Output of a DFT surrogate for possibly hypothetical materials (not first-principles results):

## Ag₃(NH₃)₄F₃ (space group C2/m)
ML-r2SCAN meta-GGA results
electronic permittivity: 2.88